cubic Mg2 Ru1 Sc1 (space group No. 225) was studied in ML-DFT (PBEsol), where its formation energy equals -0.1 eV/atom.